At the ML-DFT-r2SCAN level, Sc2GeO5 (I41/amd, no. 141) shows a hole effective mass along c of 3.6 m_0.